These calculated values have been blurred a little, so none is exact

Task: estimate the approximate hybrid DFT (HSE06) result for P migration by the interstitial mechanism in GaSb in F-43m (zinc-blende, charge -1) (remark: The final single points moved r2SCAN's barrier by +0.25 eV, so it depends on the k-points, or on which electronic state a run finds).
Answer: ΔE_m for 3D migration 0.66 eV

Q: What does approximate DFT (r2SCAN) give for Pt diffusing interstitially in diamond-cubic Ge in Fd3̄m, #227 (neutral)?
A: The ΔE_m for 3D migration is 0.45 eV.

Q: What does approximate DFT (r2SCAN) give for Co diffusing interstitially in hexagonal La₂O₃ in P3̄m1, #164 (+1 charge state, unpaired electrons: 2)?
A: The energy barrier for migration within the (0 0 1) plane is 1.01 eV.

Task: estimate the approximate DFT (r2SCAN) result for Fe migration by the interstitial mechanism in Sc2O3 in Ia-3 (bixbyite, charge +1, unpaired electrons: 3).
Answer: ΔE_m for 3D migration 1.06 eV

Task: estimate the approximate DFT (r2SCAN) result for C diffusing interstitially in zinc-blende BN in F4̄3m, #216 (neutral).
Answer: ΔE_m for 3D migration 2.15 eV

Task: estimate the approximate hybrid DFT (HSE06) result for F migration by the vacancy mechanism in LaAlO3 in R-3c (rhombohedral, on O's site, paired with a vacancy of O, charge +3) (remark: The guest and the vacancy have formal charges of one sign, so they may repel, and be kept together only by the definition).
Answer: ΔE_m for 3D migration 0.32 eV

Q: What does approximate hybrid DFT (HSE06) give for Ni diffusing interstitially in rock-salt MgO in Fm3̄m, #225 (neutral)?
A: The ΔE_m for 3D migration is 0.61 eV.

Task: estimate the approximate DFT (r2SCAN) result for In migration by the vacancy mechanism in Ga2O3 in C2/m (β-phase, on Ga's site, paired with a vacancy of Ga, charge -3) (remark: The r2SCAN search in the smaller supercell gave a path whose top lies 0.4 eV above this path's highest saddle in that same cell).
Answer: ΔE_m ([0 1 0] direction) 1.81 eV